Estimates, from a fitted model

# ML-estimated band-gap energy [electron volts]; ML-estimated modulus of rigidity [GPa]; ML-estimated θ_D [K]
KGaTe₂ | 1.6, 11.9, 164
Mg₃SnS₅ | 2.8, 31.0, 354
BaAg₂Te₄Si | 1.3, 13.2, 149
Rb₂Sn₃(SbSe₅)₂ | 1.6, 10.7, 155
CrGe₀.₁₂Si₁.₈₈ | 0.43, 151, 772
NaLuVIrO₆ | 1.3, 50, 363
Cu₂.₀₆Zn₁.₀₂Ge₀.₅₇Si₀.₄₁Se₃.₈S₀.₂ | 1.6, 28.7, 271
Ca₂In₂Ge₄O₁₃ | 4.5, 51, 442